Machine-learning estimates for real and hypothetical materials (not simulated directly)

| Formula | Symmetry | Method | Mean sound speed [km/s] |
|---|---|---|---|
| Pd2PtAg | R-3m | ML-r²SCAN | 2.30 |
| Ti2WPd | P4/mmm | ML-r²SCAN | 2.72 |
| Co3Si5Sb | P-3m1 | ML-r²SCAN | 3.25 |
| ScAgBiPO6 | R-3m | ML-r2SCAN+rVV10 | 2.84 |
| C2H6NiO6 | P21/c | ML-r2SCAN+U+rVV10 | 2.83 |
| Mg7Ir6O19 | C2/m | ML-r²SCAN | 3.19 |
| Na2GeO3 | Cmc21 | ML-r²SCAN | 3.40 |
| EuAgAuZn | R3m | ML-r²SCAN | 1.69 |
| Sr24As28Te27 | Pm | ML-r2SCAN+rVV10 | 2.20 |
| Cd4TlAs3 | R-3m | ML-r²SCAN | 1.83 |
| LiYMo3O8 | P3m1 | ML-r2SCAN+U | 3.65 |
| C8H4Br6 | C2/c | ML-r2SCAN+rVV10 | 1.51 |
| Dy4Mg7Ge6 | C2/m | ML-r²SCAN | 3.23 |
| Nb2LaPd | P4/mmm | ML-r²SCAN | 2.31 |
| Zn3Tl2Te6 | P21 | ML-r2SCAN+rVV10 | 1.72 |
| Sn4SiP | P4/mmm | ML-r²SCAN | 2.53 |
| TaHf5Sb2 | P-4m2 | ML-r²SCAN | 2.21 |
| Ni6Zn2Rh | Fm-3m | ML-r²SCAN | 3.24 |
| Th2Ta4Ir5C2O3 | I4/mmm | ML-r²SCAN | 2.87 |
| ε-Cu15Si4 | - | ML-r²SCAN | 3.14 |
| Mg3Zn2CoNi12Pt12 | Pmma | ML-r²SCAN | 2.81 |
| Ba2LaInTe5 | Cmc21 | ML-r2SCAN+rVV10 | 1.91 |
| YInO3 | P21/c | ML-r²SCAN | 3.46 |
| GaTiAsO6 | Pc | ML-r2SCAN+rVV10 | 5.22 |